Calculated results with some random noise added

Calculations on the Ge–Al complex (Ge_Zr–Al_Zr) in m-zirconia with approximate hybrid DFT (HSE06) (remark: the host may rearrange around Al_Zr–Ge_Zr(+1)) yield a donor level (0/+1) above Ev of 0.57 eV.
Calculations on the Cu–C complex (Cu_i–C_Si) in alpha-quartz silica with approximate hybrid DFT (HSE06) (remark: C_Si–Cu_i can rearrange into a lower defect) yield a donor level (0/+1) above Ev of 4.66 eV.
Calculations on the vacancy–Cl complex (V_O–Cl_O) in alpha-alumina (R-3c) with approximate hybrid DFT (HSE06) yield a triple donor level (+2/+3) above Ev of 3.29 eV.
Calculations on the vacancy–O complex (V_P–O_P) in gallium phosphide with approximate hybrid DFT (HSE06) (remark: the host may rearrange around O_P–v_P(0); O_P–v_P(-1) can rearrange into a lower defect; the host may rearrange around O_P–v_P(-1); O_P–v_P can rearrange into a lower defect) yield an acceptor level (-1/0) above Ev of 1.6 eV.
With approximate hybrid DFT (HSE06), we obtain for Nb on Hf's site next to interstitial N in monoclinic HfO2 (P21/c) (remark: Nb_Hf–N_i(-2) can rearrange into a lower defect; Nb_Hf–N_i can rearrange into a lower defect) a transition level (-2/0) above Ev of 3.76 eV.
Calculations on the Zn–Ge complex (Zn_Al–Ge_Al) in aluminum nitride with approximate hybrid DFT (HSE06) yield a transition level (-2/0) above Ev of 5.22 eV.
Calculations on the vacancy–N complex (V_O–N_O) in HZO (Pc) (ordered mixed crystal) with approximate hybrid DFT (HSE06) (remark: a level of N_O–v_O may be missing) yield a triple acceptor level (-3/-2) above Ev of 5.62 eV.
With approximate hybrid DFT (HSE06), we obtain for a substitutional vanadium impurity at the Si site adjacent to a substitutional Ge impurity at the Si site in 4H-silicon carbide a donor level (0/+1) above Ev of 1.87 eV.
Calculations on the P–Be complex (P_N–Be_Ga) in gallium nitride with approximate hybrid DFT (HSE06) (remark: Be_Ga–P_N can rearrange into a lower defect) yield a donor level (0/+1) above Ev of 1.38 eV.
With approximate hybrid DFT (HSE06), we obtain for a P-vacancy complex (V_C–P_C) in diamond (carbon) an acceptor level (-1/0) above Ev of 1.23 eV.